Surrogate-model predictions for known or invented materials:

Q: What does ML-r²SCAN give for a pair of Rh_Hf and Hf_Rh antisite defects in Hf2TiRh5 [Pbam] (charge: 0)?
A: The swap energy ΔE_swap for two nearby atoms is 2.78 eV.

Q: What does ML-r²SCAN give for a pair of P_Mg and Mg_P antisite defects in BaMg2P2 [Pnma] (charge: 0)?
A: The swap energy ΔE_swap for two nearby atoms is 4.14 eV.

Q: What does ML-r²SCAN give for a pair of Mg_Cu and Cu_Mg antisite defects in Cu4Mg [P4/nbm] (charge: 0)?
A: The swap energy ΔE_swap for two nearby atoms is 0.38 eV.

Task: estimate the ML-r²SCAN result for a pair of Mn_Ni and Ni_Mn antisite defects in MnNiP [P-62m] (charge: 0).
Answer: swap energy ΔE_swap for two nearby atoms 0.98 eV

Task: estimate the ML-r²SCAN result for a pair of Sr_W and W_Sr antisite defects in Sr3WO6 [P2_1/c] (charge: 0).
Answer: swap energy ΔE_swap for two nearby atoms 4.89 eV

Q: What does ML-r²SCAN give for a pair of Cd_Cs and Cs_Cd antisite defects in Cd2CsP4 [P1] (charge: 0)?
A: The swap energy ΔE_swap for two nearby atoms is 1.86 eV.

Q: What does ML-r2SCAN+rVV10 give for S and Ge on each other's sites in GeS2 [P-3m1] (charge: 0)?
A: The swap energy ΔE_swap for two nearby atoms is 3.39 eV.

Q: What does ML-r²SCAN give for Ge and Si on each other's sites in Cd2GeSiAs4 [I-4] (charge: 0)?
A: The swap energy ΔE_swap for two nearby atoms is 0.02 eV.

Task: estimate the ML-r2SCAN+rVV10 result for a pair of Hf_S and S_Hf antisite defects in Er2HfS5 [Pbam] (charge: 0).
Answer: swap energy ΔE_swap for two nearby atoms 7.25 eV

Q: What does ML-r²SCAN give for a pair of Ba_Sn and Sn_Ba antisite defects in Ba2Ga2Sn3 [Imm2] (charge: 0)?
A: The swap energy ΔE_swap for two nearby atoms is 1.82 eV.

Q: What does ML-r²SCAN give for a pair of Mg_Sr and Sr_Mg antisite defects in Sr11Mg2Ga10 [C2/m] (charge: 0)?
A: The swap energy ΔE_swap for two nearby atoms is 0.75 eV.

Task: estimate the ML-r2SCAN+rVV10 result for a pair of Sb_Ge and Ge_Sb antisite defects in InGe2SbSe5 [R3m] (charge: 0).
Answer: swap energy ΔE_swap for two nearby atoms -0.10 eV

Task: estimate the ML-r²SCAN result for a pair of Cu_Sn and Sn_Cu antisite defects in Sn3Cu [I-42m] (charge: 0).
Answer: swap energy ΔE_swap for two nearby atoms 1.05 eV

Task: estimate the ML-r²SCAN result for a pair of Ag_Mn and Mn_Ag antisite defects in Mn3Ag [Pm-3n] (charge: 0).
Answer: swap energy ΔE_swap for two nearby atoms 0.01 eV

Q: What does ML-r²SCAN give for Zn and Si on each other's sites in La3Y9Zn8Si8 [R-3] (charge: 0)?
A: The swap energy ΔE_swap for two nearby atoms is 0.49 eV.

Q: What does ML-r²SCAN give for a pair of Sn_Si and Si_Sn antisite defects in VSi2Sn4BiO16 [Pmmn] (charge: 0)?
A: The swap energy ΔE_swap for two nearby atoms is 1.70 eV.